Estimated by a model fitted to DFT

Compound & Symmetry & System & Theory & Remark & Result \\
\hline
β-Si3N4 & - & Ga_N-Ge_Si complex & ML-estimated HSE06 & shallow levels aren't counted & thermodynamic charge transition level (+1/0) from the valence band 2.09 eV \\
fluorite CeO2 & - & Cd_Ce-Mg_Ce pair & ML-predicted HSE06 & - & energy lowering upon pairing, Cd_Ce(+1) + Mg_Ce(+1) → Cd_Ce–Mg_Ce(+2) 0.87 eV \\
germanium & - & Co in interstitial configuration in the +2 charge state & estimated HSE06 & - & long-range migration barrier 0.42 eV \\
bulk 2H-WSe2 & - & interstitial Zr with charge +1 & ML-predicted HSE06 & - & migration barrier 1.82 eV \\
zincite (ZnO) & - & nearest-neighbor pair of a Ti atom occupying a Zn site and F substituting for O & ML-estimated HSE06 & - & Fermi-level-dependent binding energy at the valence band's top -1.22 eV \\
HfSiO4 & I41/amd & Sb migration by the interstitial mechanism, zircon-type, charge +1 & ML-HSE06 & - & migration barrier 0.73 eV \\
β-Ga2O3 & - & nearest-neighbour configuration of Ba occupying one Ga site and the S-on-O substitution & surrogate HSE06 & shallow levels aren't counted & position of the +4/+3 level above the VBM 0.86 eV \\
InGaZnO4 & P2/m & Nb_Zn-V_Zn pair, an ordered alloy & surrogate HSE06 & shallow levels aren't counted & ε(+3/+2) referenced to the valence band edge 0.04 eV \\
rhombohedral LaAlO3 & - & Sn replacing a La atom paired with a Zr atom occupying an Al site & ML-estimated HSE06 & shallow levels aren't counted & thermodynamic +2/0 level above the valence band 3.69 eV \\
4H-SiC & P63mc & Sn_Si-C_i pair & estimated HSE06 & shallow levels aren't counted & transition level above valence band (0/-1) 2.43 eV \\
HfO2 & Pca21 & diffusing Fe interstitials with charge +2, polar orthorhombic & ML-r2SCAN & - & rate-limiting migration barrier 2.73 eV \\
Si2N2O & Cmc21 & S migration by the interstitial mechanism, orthorhombic, charge +2 & surrogate r2SCAN & - & migration barrier 0.92 eV \\
ZrO2 & - & As_int carrying total charge +3, monoclinic & ML-estimated r2SCAN & - & migration energy 3.06 eV \\
quartz-type GeO2 & - & interstitially diffusing Pd carrying total charge +1 & surrogate r2SCAN & - & rate-limiting migration barrier 0.47 eV \\
zinc-blende InP & F-43m & As on In's site next to Zn on In's site & ML-predicted HSE06 & - & binding energy of the neutral pair 1.24 eV \\
CaF2 & Fm-3m & I on the F site paired with a F vacancy carrying total charge +1, fluorite-type & ML-predicted HSE06 & - & migration barrier 2.03 eV \\
silicon & - & Sn occupying one Si site directly beside K substituting for Si & ML-predicted HSE06 & - & binding energy when E_F lies at the valence band's top 0.45 eV \\
θ-Al2O3 & C2/m & nearest-neighbor pair of an Al vacancy and substitutional Nb on the Al sublattice & surrogate HSE06 & shallow levels aren't counted & energy of the -1/-2 transition below the conduction band bottom 1.83 eV \\
bulk 2H-MoS2 & - & Te on S's site next to interstitial H & estimated HSE06 & - & binding energy (positive if they attract) (Te_S(0) + H_i(+1) → Te_S–H_i(+1)) 0.09 eV \\
AlAs & F-43m & Bi migration by the interstitial mechanism, zinc-blende, charge +1 & surrogate r2SCAN & - & long-range migration barrier 1.09 eV \\
B1 MgO & - & nearest-neighbor pair of Te on the O site and Sn substituting for Mg & ML-estimated HSE06 & shallow levels aren't counted & location of ε(+4/+2) above the valence band edge 0.54 eV \\
zircon (ZrSiO4) & - & single Re atom replacing Zr directly beside B substituting for Si & estimated HSE06 & - & reaction energy gain for B_Si(-1) + Re_Zr(+1) → B_Si–Re_Zr(0) 0.49 eV \\
bixbyite In2O3 & Ia-3 & nearest-neighbor pair of substitutional molybdenum on the indium sublattice and beryllium in place of one indium atom & ML-predicted HSE06 & - & association energy for Be_In(-1) + Mo_In(+3) → Be_In–Mo_In(+2) 1.49 eV \\
tungstenite (WS2) & P63/mmc & magnesium atom occupying a tungsten site next to the tungsten vacancy & surrogate HSE06 & - & binding energy at E_F = the valence band's top 2.05 eV \\